Li3Si3Te2As3S (space group Pca21) by ML-r²SCAN => hole mass 0.7 m_e
LaZr2Ga2GePd7 (space group Pmma) by ML-r²SCAN => shear modulus 46 GPa
Al2GeSb2 (space group P-42_1m) by ML-r2SCAN+rVV10 => hole mass 0.4 m_e
HoTl(110)/BeP2(110) stack by ML-r2SCAN+rVV10 with HSE06 band edges (remark: this method failed a lab check; 4f levels left out) => electron barrier 0.6 eV
MgNa2O24Sc4Si8 (space group C2/m) by ML-r²SCAN => mean electron mass 6 m_e
As2Ga3Sb (space group C2), at 300 K by ML-r2SCAN+rVV10 => isotopically pure lattice thermal conductivity 21 W/(m K)
a-As-Te-Ge-Se (31 at.% Te, 18 at.% Ge and 18 at.% Se, balance As) by ML-r²SCAN (remark: a learned potential made the glass) => static dielectric constant 17
Ce3Se4Sn (021) surface (space group Cmmm) by ML-r²SCAN => surface energy 0.5 J/m2
stack with a mixed oxide of niobium (50%) and thorium (50%) between amorphous SiO2 and amorphous HfO2 by ML-r²SCAN (remark: a learned potential made the glass; this method failed a lab check; the HfO2 is largely crystalline) => threshold shift -0.22 V
Ga6S2Sc4Se3 (100) surface (space group P4/mmm) by ML-r²SCAN => work function 4.0 eV
Mg2Nb6Al4O23 (space group C2/c) by ML-r²SCAN => estimated band gap 3.9 eV
MoHf gate on a-HfSiO4 by ML-r²SCAN (remark: a learned potential made the glass) => unrelaxed work of separation 2.6 J/m²
LaYSe3 (space group P21/m) by ML-r2SCAN+rVV10 (remark: without LO-TO splitting) => top optical phonon 227 cm-1
TiY3Zn2Si2Sb2 (space group R-3m) by ML-r²SCAN => estimated band gap 0.0 eV
amorphous Sc69N16H10O5 at 2.135 g/cm³ by ML-r2SCAN+rVV10 (remark: a learned potential made the glass) => Young's modulus 86 GPa
C13H17NO3 (space group P4/mmm) by ML-r2SCAN+rVV10 => bulk modulus 14 GPa
Al2N5PZn2 (space group P1) by ML-r2SCAN+rVV10 => energy of formation -1.0 eV/atom
Ge2HgTm2 (101) surface (space group P2/m) by ML-r²SCAN => work function 3.9 eV
Ba5F2N4Sn (space group Amm2) by ML-r²SCAN => hole mass 1.7 m_e
In0.3125Ga0.6875P/Al0.4375Ga0.5625As heterojunction grown on GaAs0.25P0.75(110) by ML-HSE06 with spin–orbit coupling (remark: this method failed a lab check) => hole barrier from the first layer into the second -0.3 eV
K4Rb2Dy2ZnSnCl16 (space group P21/c) by ML-r2SCAN+rVV10 => energy of formation -2.2 eV/atom
BaCdHgMgO6Zn2 (space group P-1) by ML-PBEsol+U (remark: without LO-TO splitting) => top optical phonon 624 cm-1
Cu alloyed with H (T = 500 K) by ML-r²SCAN => free energy of segregation to grain boundaries -0.2 eV
O5Sn2V (001) surface (space group P2_1/c) by ML-r2SCAN+rVV10 => surface energy 0.6 J/m2
B18Sc3Ta5 (10-11) surface (space group R32) by ML-GGA-PBEsol => work function 4.3 eV
film of TaRu(101) on Zn2SnO4(001) [spinel (100)] by ML-r2SCAN+rVV10 (remark: this method failed a lab check) => work of separation 3.0 J/m²
Au4Ba2Ge3Zn (space group P-4m2) by ML-r²SCAN => estimated band gap 0.0 eV
Al6S11Ta6Zr18 (space group C2/m) by ML-r²SCAN => energy of formation -1.1 eV/atom
CaPd2Zn3 (space group P6/mmm) by ML-r²SCAN => bulk modulus 97 GPa
Ga7Nd8O24Ru (space group P-1) by ML-r2SCAN+U => bulk modulus 188 GPa
MoIr3/InP(110) contact by ML-r2SCAN with HSE06 band edges (remark: this method failed a lab check) => electron barrier 0.2 eV
RbBr(110)/AlAs(110) heterojunction by ML-r2SCAN+rVV10 with HSE06 band edges => valence offset (film less substrate) -2.6 eV